Estimates, from a fitted model

Columns: ML-estimated Debye temperature [K]; ML-estimated point of fusion [K]; ML-estimated bulk modulus [GPa]; ML-estimated highest zone-center phonon frequency [cm^-1]
Pb0.79Sn0.2Se0.8Te0.21 | 181 1185 48 65
SbNbCr2O8 | 607 1957 190 850
Cu5Sn4Rh2 | 280 1094 120 240
tetragonal BaSi3Ni (I4mm) | 418 1399 79 350
Pt3AgN | 201 1273 210 490
Ni0.16Rh0.84 | 456 1871 250 240
Cd2Li2SrSi2 | 304 1095 47 380
Bi2Pd2O7 | 363 1307 160 650
Se0.1Te0.9 | 152 667 20 160
CuTi1.57Sn0.43S4 | 333 1284 80 390
NiNaP | 346 1173 58 390
IrGaSeO | 229 1414 100 590
FePt0.45Ni0.55 | 342 1656 190 270
ClMn | 231 928 26 260
MnCeSb | 232 1642 58 210
Hg1.95Rb0.05Os2O7 | 269 1283 150 730
CaSn2P2 | 289 1250 49 290
Zn17Zr2 | 374 1189 90 250
Nb0.24Mo0.76Si2 | 729 2207 200 440
Pr0.91Y0.09PtMg | 205 1466 79 250
La0.2Pr0.8Cu0.4Te2 | 209 1508 55 180
NbN2 (P63/mmc) | 722 2008 330 850
Pt2Ga2YSe | 248 1508 120 240
CoFe2Se4 (C2/m) | 248 1103 51 270
NdAlCd3As4 | 232 1310 58 310
Cu51Y14 | 285 1190 100 230
Ni2YbP2 | 349 1776 140 430
SrCr2P2 | 345 1691 71 370
Cr0.48Pt0.52Te2 | 199 1273 47 220
Mn2.15Ir5B1.4C0.6 | 294 1755 270 620
tetragonal Bi2Cu2YSe2N4 (I4/mmm) | 245 1071 80 630
K2Ba0.95Ca0.05Si | 173 936 16 220